Output of a DFT surrogate (not simulated directly)

When HfRu(110) on a SnSe(100) [Pnma] substrate is calculated with ML-r2SCAN+rVV10 (remark: this method failed a lab check), the work of separation (WoS) is 2.02 J/m2. We ran ML-r²SCAN on Ru in Pd at 550 K and found that its free energy of solute segregation to grain boundaries is -0.17 eV. When AgAlTe2(110) contacted by MoP2(111) is calculated with ML-r2SCAN+rVV10 with HSE06 band edges (remark: this method failed a lab check), the Schottky barrier to the conduction band is 1.13 eV. We ran ML-r2SCAN+rVV10 on a (0001)-oriented hexagonal Bi2Ge3S9 surface (P63/m) and found that its IP is 5.67 eV.